ML estimates

We ran ML-r2SCAN+rVV10 on non-crystalline Ge17.7La8.7Hf8.3O65.2 (remark: a learned potential made the glass) and found that its material density is 6.0 g/cm³. We ran ML-r2SCAN+rVV10 on amorphous Cr45Nb32Al12Y11 oxide (remark: a learned potential made the glass) and found that its material density is 4.3 g/cm³. We ran ML-r2SCAN+rVV10 on non-crystalline SbSeS (atomic ratio Sb:Se:S = 4:73:23) (remark: a learned potential made the glass) and found that its material density is 3.8 g/cm³. We ran ML-r2SCAN+rVV10 on non-crystalline Si15.4Ca13La11.1O60.5 (remark: a learned potential made the glass) and found that its material density is 4.0 g/cm³. We ran ML-r2SCAN+rVV10 on amorphous Ag61Al29B10 oxide (remark: a learned potential made the glass) and found that its material density is 5.6 g/cm³. When non-crystalline GeTeS (atomic ratio Ge:Te:S = 7:72:21) is calculated with ML-r2SCAN+rVV10 (remark: a learned potential made the glass), the material density is 5.1 g/cm³. When amorphous Zr72P28 is calculated with ML-r2SCAN (remark: a learned potential made the glass), the material density is 6.1 g/cm³. When non-crystalline Si30.6Sr4.2O65.3 is calculated with ML-r2SCAN+rVV10 (remark: a learned potential made the glass), the material density is 2.5 g/cm³. When a-HfCoFeSc (atomic ratio Hf:Co:Fe:Sc = 40:22:20:18) is calculated with ML-r2SCAN (remark: a learned potential made the glass), the material density is 10.1 g/cm³. When a-MoCaB (atomic ratio Mo:Ca:B = 59:17:24) is calculated with ML-r2SCAN (remark: a learned potential made the glass), the material density is 6.6 g/cm³. When non-crystalline Zr21.6Ti6.5Bi6.2O65.6 is calculated with ML-r2SCAN+rVV10 (remark: a learned potential made the glass), the material density is 5.9 g/cm³. We ran ML-r2SCAN+rVV10 on non-crystalline Si21.1La12.2B2.5O64.2 (remark: a learned potential made the glass) and found that its material density is 3.9 g/cm³. We ran ML-r2SCAN+rVV10 on non-crystalline Si16.9B9.7W7.9O52.4N13.1 (remark: a learned potential made the glass) and found that its material density is 3.7 g/cm³. When non-crystalline InTaTe (atomic ratio In:Ta:Te = 25:21:54) is calculated with ML-r2SCAN+rVV10 (remark: a learned potential made the glass), the material density is 7.1 g/cm³. We ran ML-r2SCAN+rVV10 on non-crystalline Al31.9Hf9.5O42.2N16.4 (remark: a learned potential made the glass) and found that its material density is 5.1 g/cm³. When non-crystalline Ta19.5Ti4.8Zr3.9Hf1.8O69.9 is calculated with ML-r2SCAN+rVV10 (remark: a learned potential made the glass), the material density is 7.0 g/cm³. We ran ML-r2SCAN+rVV10 on non-crystalline Ta19.9Nb7.2Hf1.7O71.2 (remark: a learned potential made the glass) and found that its material density is 6.7 g/cm³. When non-crystalline GeTeSe (atomic ratio Ge:Te:Se = 25:27:48) is calculated with ML-r2SCAN+rVV10 (remark: a learned potential made the glass), the material density is 4.6 g/cm³. We ran ML-r2SCAN on a-NiTaBP (atomic ratio Ni:Ta:B:P = 48:17:8:27) (remark: a learned potential made the glass) and found that its material density is 9.3 g/cm³. We ran ML-r2SCAN+rVV10 on amorphous Si85Ba10Ge5 oxide (remark: a learned potential made the glass) and found that its material density is 2.7 g/cm³. We ran ML-r2SCAN on a-NiZrTi (atomic ratio Ni:Zr:Ti = 74:17:9) (remark: a learned potential made the glass) and found that its material density is 8.2 g/cm³. We ran ML-r2SCAN+rVV10 on Al2O3-B2O3-SiO2 glass (21.5 mol% B2O3 and 13.1 mol% SiO2, balance Al2O3) (remark: a learned potential made the glass) and found that its material density is 2.9 g/cm³. When amorphous Ba52Ge21Te27 is calculated with ML-r2SCAN+rVV10 (remark: a learned potential made the glass), the material density is 5.1 g/cm³. When amorphous Ge16Si8As2Se74 is calculated with ML-r2SCAN+rVV10 (remark: a learned potential made the glass), the material density is 3.9 g/cm³. When amorphous Ca51Si31Y18 oxide is calculated with ML-r2SCAN+rVV10 (remark: a learned potential made the glass), the material density is 3.3 g/cm³. When non-crystalline Nb13.2Si9.3P7.5O70.1 is calculated with ML-r2SCAN+rVV10 (remark: a learned potential made the glass), the material density is 3.2 g/cm³. We ran ML-r2SCAN+rVV10 on amorphous Te71Hf29 oxide (remark: a learned potential made the glass) and found that its material density is 6.3 g/cm³. When a-FeNiZr (atomic ratio Fe:Ni:Zr = 64:24:12) is calculated with ML-r2SCAN (remark: a learned potential made the glass), the material density is 7.8 g/cm³. When non-crystalline Si26.9Ca6.9Sc5.2Mg4.3O23.8N32.8 is calculated with ML-r2SCAN+rVV10 (remark: a learned potential made the glass), the material density is 3.0 g/cm³. We ran ML-r2SCAN+rVV10 on amorphous Nb39Se36S25 (remark: a learned potential made the glass) and found that its material density is 5.2 g/cm³. We ran ML-r2SCAN+rVV10 on non-crystalline Zr20.8Bi8.3Te3.5Hf2.1O65.3 (remark: a learned potential made the glass) and found that its material density is 6.4 g/cm³. We ran ML-r2SCAN+rVV10 on amorphous Y63Sc21Zr9Hf7 oxynitride with 67% N (remark: a learned potential made the glass) and found that its material density is 5.2 g/cm³.